Estimated by a model fitted to DFT

With ML-predicted r2SCAN+rVV10, we obtain for Cs₂PtCl₆(100)/KBiS₂(11-20) a W_sep of 0.3 J/m².

With ML-predicted r2SCAN+rVV10, we obtain for PdCoO₂(01-15)/KMgF₃(100) (remark: this method failed a lab check: work of separation) a W_sep of 0.89 J/m².

With ML-predicted r2SCAN+rVV10, we obtain for Pt₂Ge(10-11)/In(110) a W_sep of 2.48 J/m².

Calculations on PtGe₂(110)/Al(110) with ML-predicted r2SCAN+rVV10 yield a W_sep of 1.92 J/m².

Calculations on I4/mmm TiGa3(101) on Fm-3m La(111) with ML-predicted r2SCAN+rVV10 yield a W_sep of 2.78 J/m².

Calculations on Fm-3m TaN(100) on P-3m1 ZrTe2(0001) with ML-predicted r2SCAN+rVV10 yield a W_sep of 0.99 J/m².

With ML-predicted r2SCAN+rVV10, we obtain for Co₂AlSi₂(0001)/Nb₄O₅(201) a W_sep of 1.8 J/m².

With ML-predicted r2SCAN+rVV10, we obtain for CaCN₂(01-12)/LiCoO₂(10-14) a W_sep of 1.1 J/m².

With ML-predicted r2SCAN+rVV10, we obtain for La₁₀Si₈O₃(10-10)/Co₂Si(100) a W_sep of 3.92 J/m².

With ML-predicted r2SCAN+rVV10, we obtain for the interface between Ni(111) and zircon-type ZrSiO₄(100) (remark: this method failed a lab check: a work of adhesion's change between two substrates) a W_sep of 1.14 J/m².

With ML-predicted r2SCAN+rVV10, we obtain for Fm-3m HfN(100) on Fm-3m NaBr(100) (remark: this method failed a lab check: work of separation) a W_sep of 0.45 J/m².

Calculations on V₃Si(110)/Ca₃BiN(110) with ML-predicted r2SCAN+rVV10 (remark: this method failed a lab check: work of separation) yield a W_sep of 2.58 J/m².

With ML-predicted r2SCAN+rVV10, we obtain for Fdd2 Au2O3(110) on Pnma LaFeO3(110) a W_sep of 1.63 J/m².

With ML-predicted r2SCAN+rVV10, we obtain for Cr₅B₃(001)/AlAs(100) (remark: this method failed a lab check: work of separation) a W_sep of 4.08 J/m².

Calculations on Fd-3m YNi2(110) on P-6m2 InSe(0001) with ML-predicted r2SCAN+rVV10 (remark: this method failed a lab check: work of separation) yield a W_sep of 1.43 J/m².

Calculations on the interface between Ti(0001) and antifluorite-type Li₂O(110) with ML-predicted r2SCAN+rVV10 (remark: this method failed a lab check: a work of adhesion's change between two substrates) yield a W_sep of 2.2 J/m².